compound	symmetry	functional	effective mass of electrons [m₀]
Ba₃H₂Si₂O₆	P3	ML-r2SCAN+rVV10	1.42